Approximate values: calculated results with some random noise added.

For LaPd₃/Ga₂AsP(001) (remark: this method failed its lab check), the approximate r2SCAN with HSE06 band edges hole barrier is about 0.85 eV.
As for N_As at the In₀.₅Al₀.₅As/In₀.₅Ga₀.₅As(001) interface (sheet concentration of 1.44×10¹⁴ atoms/cm²), the segregation energy (from the interior of In0.5Ga0.5As) with approximate DFT-r2SCAN comes out at -0.68 eV.
In approximate DFT-HSE06, the binding energy (positive if they attract) (Fermi level at the valence band's top) associated with a substitutional Ge impurity paired with a substitutional P impurity in carbon (Fd3̄m) is -1.78 eV.
Estimated unrelaxed work of separation for arsenene monolayer contacted by Al(111) (approximate r2SCAN+rVV10): about 0.57 J/m².
Note on BaMoO₄(112) [I4₁/a] with a BN(110) [F4̄3m] overlayer: work of separation with approximate r2SCAN+rVV10 is 0.35 J/m².
In approximate DFT-HSE06, the binding energy (positive if they attract) (between neutral defects) associated with a Mg atom occupying a Hf lattice site paired with a Ti atom occupying a Hf lattice site in monoclinic hafnium(IV) oxide (P2₁/c) is 0.64 eV.
Using approximate DFT-r2SCAN, we find that the upper bound on the migration barrier (in all three dimensions) for Clᵢ migration in hafnium(IV) silicate (I4₁/amd, zircon-type, q=-1) (remark: In r2SCAN a form with the displaced host atom further from the guest, or the host further rearranged, lies up to 0.6 eV below the lowest compact form) is 0.3 eV.
When Pnma MoGe2(101) on I-43d Bi4Ge3O12(100) (remark: this method failed a lab check: a barrier's change between two metals on one substrate) is treated with approximate r2SCAN+rVV10 with HSE06 band edges, the electron barrier is about 1.7 eV.
The energy relative to the main interface site (as an interstitial, in the interior of Ge) for interstitial Na at the Ge/Si(110) interface (sheet concentration of 1.59×10¹⁴ atoms/cm²), according to approximate DFT-r2SCAN, is 0.0 eV.
For a Nb atom occupying a Hf lattice site paired with a native O interstitial in monoclinic hafnium(IV) oxide, we find the approximate DFT-HSE06 binding energy (positive if they attract) (between neutral defects) to be 1.06 eV.
Q: What is the approximate r2SCAN+rVV10 with HSE06 band edges valence offset (film less substrate) for Fm-3m CaF2(111) on Pnma YF3(101)? A: 0.88 eV.
